All values below are estimates from a machine-learned model of what the named method would give, not calculations or measurements. Some random noise has been added.

The E_bind for neutral defects (positive = bound) obtained with ML-HSE06 for interstitial Au next to interstitial F in zinc-blende SiGe (F-43m, an ordered alloy) is about 1.40 eV.
Result for the complex formed when the Zr interstitial joins a dopant-vacancy complex of composition Sn2V in diamond-cubic Ge (Fd-3m), ML-HSE06 level, sequential binding energy (energy with which the preformed neutral cluster holds one further neutral interstitial): about 1.8 eV.
ML-r²SCAN+rVV10 puts the relaxed interfacial work of separation for Al3Sc(111) on WSi2(001) with 13.4 atoms/nm² of Cl trapped beneath the film (remark: this method has passed no lab check, and failed one on pairs that react) at 1.5 J m-2.
Property: total binding energy; system: a dopant-vacancy complex of composition Sn3SV in diamond cubic Si (Fd-3m) (remark: all defects neutral); ML-HSE06 value: 4.9 eV.
Here the solute segregation energy (energy with the dopant at its preferred interface site less that with it in the semiconductor) for the Ni_i defect at the junction of RhGe and Si(100) (remark: an idealized interface) is given by ML-r2SCAN as -1.4 eV.
The attachment energy (one extra neutral interstitial joining a neutral cluster, positive if bound) obtained with ML-HSE06 for a vacancy with one Be on neighbouring lattice sites in diamond-cubic germanium with the W_i defect attached is 3.06 eV.
Entry for the Pd(001)/RuO2(101) boundary decorated with 1.2e15 atoms/cm² of Cl (remark: this method has passed no lab check, and failed one on pairs that react): ML-r²SCAN+rVV10 relaxed work of adhesion = 1.3 J m-2.
If ML-r2SCAN is used for the B_Ge substitutional defect at the interface that Ge(100) forms with Al0.8Y0.2O1.5 (remark: an idealized interface; a learned potential made the glass), the resulting best-site segregation energy is about -1.5 eV.
Result for Se on the Ge sublattice at the boundary between Ge(100) and a film of Mo3Si (A15) (remark: an idealized interface), ML-r2SCAN level, interfacial segregation energy: about -1.9 eV.
Using ML-r²SCAN+rVV10, we find that the work of separation for W(110)/C-terminated W2C(110) with an amount of S equivalent to 0.55 ML between film and substrate (remark: this method has passed no lab check, and failed one on pairs that react) is 1.0 J m-2.
This section concerns the (Cu_i + Na_i) complex in α-germanium, whose binding energy (positive if they attract) (between neutral defects) in ML-HSE06 is about 0.9 eV.
Applied to Pt_Ge–Zr_Ge in diamond-cubic Ge (Fd-3m), ML-HSE06 gives the E_b (neutral pair from neutral constituents, > 0 is attractive) as 1.5 eV.
In ML-HSE06, the binding energy of the complex for neutral defects (> 0 is attractive) associated with a Cd(Si)-Na(Si) pair in alpha-quartz silica (P3221) is 4.5 eV.
Question: For Rh(111) bonded to baddeleyite-type ZrO2(-111) with S at an areal density of 9.0 nm^-2 in between (remark: not checked against measurements), what is the relaxed separation work (lower of the values for leaving the impurity on the film or on the substrate) in ML-r2SCAN? Answer: about 0.1 J m-2.
